compound  method  remark  static dielectric constant
amorphous Al21.2B14.4La4.4O60  ML-r²SCAN  a learned potential made the glass  9